ML estimates for known or invented materials

compound; space group; case; theory; electron affinity [eV]
HgMg2Se3; Cc; (010) surface, from the bulk band edges; ML-r2SCAN+rVV10; 4.62